Approximate values: calculated results with some random noise added.

Evaluating the top of the highest hop in which the guest moves for C migration by the vacancy mechanism in BeO (P63mc, wurtzite, on O's site, paired with a vacancy of O, charge -2) (remark: At the highest saddle the closed shell isn't the lowest electronic state) with approximate HSE06 gives 5.23 eV.
For the shift of the electron barrier of Sn_Si in the film at the a-Ti₀.₃₃Si₀.₆₇/Si interface (sample 3, site 1, neighbors: 4 Si), approximate r2SCAN (VASP, relaxed, force limit: 0.01, k points: 4, spin orbit: False) yields about -0.06 eV.
For reference, the approximate LDA (VASP, on a learned potential's structure, grain ang: 16, mesh ang: 48, relaxed ang: 10) segregation energy per defect for a (10-11) grain boundary in Ru with C in hole 2 and C in hole 3 is -0.68 eV.
Applied to diffusion of gallium-site indium via gallium vacancies in gallium(III) nitride (q = -3), approximate HSE06 gives the migration barrier (within the (0 0 1) plane) as about 2.36 eV.
The approximate r2SCAN prediction for the lowest energy found relative to the nearest pair (charge 0, 5.45 Å apart) of a vacancy of Si next to a vacancy of Si in diamond cubic Si (Fd-3m) is about 2.08 eV.
The approximate HSE06 functional places the binding energy (positive if they attract) (between neutral defects) for Ga on Sn's site next to N on O's site in α-SnO (P4/nmm) at about 0.04 eV.
The lowest energy found relative to the nearest pair (charge +1, 3.64 Å apart) that approximate r2SCAN assigns to the yttrium–sulfur complex (Y_Al–S_N) in aluminum nitride is -0.4 eV.
The approximate r2SCAN shift of the band offsets (In0.5Ga0.5P less GaAs) for a substitutional Sc impurity (Ga or In site) at the In₀.₅Ga₀.₅P/GaAs(001) interface (at a coverage of 1.56 × 10¹⁴ atoms cm⁻²) is about 0.0 eV.
Q: What is the approximate HSE06 transition level above valence band (0/-2) for the nitrogen–lanthanum complex (N_O–La_Zr) in m-zirconium dioxide? A: about 1.90 eV.
The predicted hole barrier from the first layer into the second for CdSe/MgS₁₋ₓSeₓ (x = 0.0625), coherently strained to (001)-oriented InP, using approximate HSE06 + SOC, is 1.17 eV.
We consider N replacing As at the interface between AlAs and the GaAs(001) substrate (at a coverage of 1.56 × 10¹⁴ atoms cm⁻²), for which the approximate r2SCAN segregation energy (from the interior of AlAs) is about -0.1 eV.
With approximate r2SCAN+rVV10 with HSE06 band edges, the electron barrier from the lower sheet into the upper for the LaOBr/MoSe₂ vdW heterojunction is about 1.48 eV.
Approximate HSE06 predicts the transition level above valence band (+2/0) for the vacancy–beryllium complex (v_As–Be_Ga) in CuAu-I ordered In₀.₅Ga₀.₅As (ordered mixed crystal) to be 0.35 eV.
For a system consisting of P replacing N at the interface between In₀.₂₅Ga₀.₇₅N and the GaN(0001) substrate (at a coverage of 2.85 × 10¹⁴ atoms cm⁻²), the approximate HSE06 energy relative to the main interface site (in place of N, in the first atomic layer of In0.25Ga0.75N) is -0.02 eV.
Approximate HSE06 puts the binding energy (positive if they attract) (Fermi level at mid-gap) for the hydrogen–chlorine complex (Hᵢ–Cl_O) in α-aluminum oxide (R3̄c) at about 0.59 eV.
